Estimates, from a fitted model

For each compound: ML-estimated highest optical mode frequency [cm⁻¹]; ML-estimated volume per atom [Å³ per atom]; ML-estimated temperature of fusion [kelvins]
WBaSr2O6: 823 15.35 2320
K2CsSc0.99Cr0.01F6: 512 18.42 1254
W2BaSe2O11: 998 14.98 1144
PrSi2Zn: 361 19.29 1463
NiO2 (nickel dioxide): 653 9.76 1279
Pr4Fe3B3O15: 1132 11.69 1752
Fe2O2.9S0.1: 732 10.25 1622
LuLa3S6: 329 24.2 1975